Surrogate-model predictions

ML-estimated HSE06 predicts that Cu_Hf–Ta_Hf in m-hafnium(IV) oxide has a binding energy (positive if they attract) (between neutral defects) of 4.06 eV.